Compound; Space group; Functional; Rigidity modulus [GPa]
Ta-Al compound TaAl10; Fd-3m, No. 227; ML-DFT-PBEsol; 46